Surrogate-model predictions

Within estimated r2SCAN+rVV10, tetragonal TiAl(001)/hexagonal Y5Ge3(10-10) is found to have a W_sep of 3.3 J/m^2.
Within estimated r2SCAN+rVV10, orthorhombic PtSi(100)/β-Mo2N(001) is found to have a W_sep of 3.21 J/m^2.
fcc Pt(110)/cubic Si(111) was studied in estimated r2SCAN+rVV10 (remark: this method failed a lab check: work of separation), where its W_sep equals 4.21 J/m^2.
the Zr(0001)–HfC(110) interface was studied in estimated r2SCAN+rVV10 (remark: this method has passed no lab check, and failed one on pairs that react), where its W_sep equals 4.78 J/m^2.
Within estimated r2SCAN+rVV10, tetragonal HgCdTe2(100) [zincblende (110)]/rhombohedral CuRhO2(10-14) is found to have a W_sep of 1.03 J/m^2.
orthorhombic CaAg(010)/hexagonal PbI2(0001) [4H polytype] was studied in estimated r2SCAN+rVV10 (remark: this method failed a lab check: work of separation), where its W_sep equals 0.72 J/m^2.
Within estimated r2SCAN+rVV10, cubic YPd3(100)/orthorhombic FeSe2(101) (remark: this method failed a lab check: work of separation) is found to have a W_sep of 2.34 J/m^2.
the CuZn(110)–C54-type TiSi2(111) interface was studied in estimated r2SCAN+rVV10 (remark: this method has passed no lab check, and failed one on pairs that react), where its W_sep equals 2.32 J/m^2.
Within estimated r2SCAN+rVV10, chalcopyrite MgGeP2(001)/tetragonal Si3Ge(210) [diamond structure (310)] is found to have a W_sep of 1.96 J/m^2.
Within estimated r2SCAN+rVV10, hexagonal Tm(10-10)/orthorhombic CaCl2(100) (remark: this method failed a lab check: work of separation) is found to have a W_sep of 0.69 J/m^2.
Within estimated r2SCAN+rVV10, cubic Co2MnSi(110)/hexagonal WS2(0001) (remark: this method failed a lab check: work of separation) is found to have a W_sep of 0.62 J/m^2.
C49 ZrSi2(021)/tetragonal TaO2(100) was studied in estimated r2SCAN+rVV10, where its W_sep equals 1.4 J/m^2.
trigonal CaIr2P2(0001)/CaFe2O4-type SrIn2O4(100) was studied in estimated r2SCAN+rVV10, where its W_sep equals 2.27 J/m^2.
hexagonal Pd2Si(11-21)/cubic Xe(110) was studied in estimated r2SCAN+rVV10 (remark: this method failed a lab check: work of separation), where its W_sep equals 0.27 J/m^2.
Within estimated r2SCAN+rVV10, tetragonal Hf2Si(001)/fcc Ag(100) is found to have a W_sep of 3.28 J/m^2.
Within estimated r2SCAN+rVV10, Fm-3m LiI(100) on Cmcm BaZnOS(010) is found to have a W_sep of 0.38 J/m^2.